Q: What does ML-r2SCAN+rVV10 give for a two-layer HfNI slab (remark: this method failed a lab check)?
A: The energy per unit area required to separate the layers is 0.28 J/m2.

Q: What does ML-r2SCAN+rVV10 give for Dy and P on each other's sites in DyTlP₂Se₆ [P2₁, #4] (charge: 0)?
A: The energy cost of swapping two nearby atoms is 2.6 eV.

Task: estimate the ML model of the study of a defect (r2SCAN+rVV10, against HSE06's band edges, with one trapped carrier's self-interaction removed) result for Li vacancy in CsLiSiS3 [C2/m] (remark: further charges may be stable).
Answer: defect formation energy E_f (E_F at midgap, most favorable chemical potentials) 0.2 eV

Task: estimate the ML-r2SCAN meta-GGA result for Li2Sr2Ca2Ge2Te4S3 [Cm].
Answer: electronic dielectric constant 8

Q: What does ML-r2SCAN+rVV10 give for CuSnTePt9S7 [P-43m]?
A: The free-carrier plasma frequency is 2.3 eV.

Task: estimate the ML-r2SCAN+rVV10 result for the LaOCl(001) (matlockite structure)–AgMg(110) interface (remark: this method failed a lab check).
Answer: reversible work per unit area to separate the interface into two free surfaces 0.3 J/m2

Q: What does ML-r2SCAN meta-GGA give for a neutral V_Fe center in Pt₂FeHf [P4/mmm, #123] (Fe-rich growth conditions)?
A: The defect formation enthalpy ΔH_f is 1.0 eV.

Q: What does ML-r2SCAN meta-GGA give for Er₃Ca₄O₇F₁₃ [P1, #1] (absolute temperature 300 K)?
A: The lattice thermal conductivity without isotope scattering is 1.9 W/m-K.

Q: What does ML-r2SCAN meta-GGA give for the (100) surface plane of GaTaSr₂As₄ [I4̄, #82]?
A: The ionization energy is 4.6 eV.

Task: estimate the ML-r2SCAN meta-GGA result for a dilute Nb solute in Au (gold) [P6₃/mmc, #194].
Answer: impurity solution energy relative to its pure element 0.2 eV

Q: What does ML-HSE06 hybrid DFT give for ScCaCsF₆ [P312, #149]?
A: The predicted E_gap is 9.0 eV.

Task: estimate the ML-r2SCAN meta-GGA result for Na and Sn on each other's sites in SnNaCs [P3̄m1, #164] (charge: 0).
Answer: energy cost of swapping two nearby atoms 1.0 eV

Q: What does ML-r2SCAN meta-GGA give for SnCa₂AgBa [I4mm, #107]?
A: The predicted E_gap is 0.0 eV.

Task: estimate the ML-r2SCAN+U+rVV10 result for MgSnF₆·4H₂O [P2₁/c, #14] (remark: without LO-TO splitting).
Answer: highest phonon wavenumber at q = 0 (without LO–TO splitting) 3705 cm-1

Q: What does ML-r2SCAN+rVV10 with HSE06 band edges give for Fm-3m CaF2(110) on Pnna BiTaO4(010)?
A: The valence-band offset (film minus the substrate) is -2.9 eV.

Task: estimate the ML-GW (G₀W₀@r2SCAN) result for Y₂MgSe₄ [Pnma, #62].
Answer: predicted E_gap 3.6 eV